Neural-network predictions for possibly hypothetical materials (not calculations)

KNbO3/Sr0.5Pb0.5HfO3 on KTaO3(001) by an ML model of a dielectric-dependent hybrid with spin–orbit coupling (remark: this method failed a lab check) => E<sub>c</sub>(Sr<sub>0.5</sub>Pb<sub>0.5</sub>HfO<sub>3</sub>) - E<sub>c</sub>(KNbO<sub>3</sub>) 1.8 eV
TiGe<sub>2</sub>O<sub>6</sub> (Aea2, no. 41) by ML-hybrid DFT (HSE06) => static dielectric constant 8
Au (111)/AlN (11−20) interface by ML-r²SCAN+rVV10 with HSE06 band edges => n-type SBH 3.3 eV
interface of Hg<sub>x</sub>Cd<sub>1−x</sub>S (x = 0.5) with Ge grown on CdS<sub>0.6875</sub>Te<sub>0.3125</sub>(001) by ML-HSE06 with spin–orbit coupling (remark: this method failed a lab check) => E<sub>c</sub>(Ge) - E<sub>c</sub>(Hg<sub>0.5</sub>Cd<sub>0.5</sub>S) 0.3 eV
Hf7NbC4N4 (Fm-3m), N migration by the vacancy mechanism, path: the easiest by ML-r²SCAN on a learned potential's paths => migration energy ΔE<sub>m</sub> 4.0 eV
a-Zr<sub>0.8</sub>Sr<sub>0.2</sub>O<sub>1.1</sub>N<sub>0.47</sub>/4H-SiC interface by ML-r²SCAN with hybrid band edges (remark: a learned potential made the glass; this method failed a lab check) => conduction band offset (Zr<sub>0.8</sub>Sr<sub>0.2</sub>O<sub>1.1</sub>N<sub>0.47</sub> relative to 4H-SiC) -0.1 eV
HfZrSi2Ge2O12 (P21/c) by ML-DFT (r2SCAN) (remark: without LO-TO splitting) => highest-frequency Γ mode without LO–TO splitting 987 cm^-1
ScIr/Ga<sub>2</sub>AsP (001) metal-semiconductor junction by ML-DFT (r2SCAN) => interface energy per unit area 0.6 J/m2
barium palladium vanadium fluoride BaPd<sub>2</sub>VF<sub>8</sub> (P2/m, no. 10) by ML-r²SCAN+U => predicted E<sub>g</sub> 0.5 eV
Mg8Cu6Ag16BiO40 (R3m) by ML-DFT (r2SCAN) => bulk modulus K 145 GPa
magnesium zinc telluride MgZnTe<sub>2</sub> (P3m1, no. 156), Sb<sub>Te</sub> by ML-r²SCAN+rVV10 with HSE06 band edges (remark: further charges may be stable) => ε(0/1-) − E<sub>v</sub> 0.6 eV
niobium telluride Nb<sub>2</sub>Te<sub>5</sub> (P-42<sub>1</sub>m, no. 113), Vac<sub>Nb</sub> by ML-r²SCAN+rVV10 with HSE06 band edges (remark: further charges may be stable) => ε(0/1-) − E<sub>v</sub> 0.3 eV